Estimated by a model fitted to DFT

## Cu3Au(111) on MoB2(01−12) (rhombohedral MoB2 structure)
ML-estimated r2SCAN+rVV10 results
remark: this method has passed no lab check, and failed one on pairs that react
ideal work of separation (W_sep): 3.2 J/m^2

## P-3m1 Ni2In3(10-10) on Pm-3m PrB6(111)
ML-estimated r2SCAN+rVV10 results
separation work: 1.8 J/m^2

## LiNbO3 (11−20) covered by Y (0001)
ML-estimated r2SCAN+rVV10 results
remark: this method failed a lab check: a work of adhesion's change between two substrates
ideal work of separation (W_sep): 2.5 J/m^2

## film of LiRhO2 (10-14) (R-3m) on MgF2 (100) (P42/mnm)
ML-estimated r2SCAN+rVV10 results
separation work: 0.9 J/m^2